Machine-learning estimates, not calculations

{"compound": "ZrO2", "system": "-5 state of In_Zr bound to a nearest-neighbour Zr vacancy, tetragonal", "method": "surrogate r2SCAN", "energy barrier for diffusion (excluding formation) [eV]": 2.77}
{"compound": "SiC", "space_group": "P63mc", "system": "In_C–V_C complex, q = +1, 4H", "method": "ML-r2SCAN", "diffusion barrier [eV]": 6.66}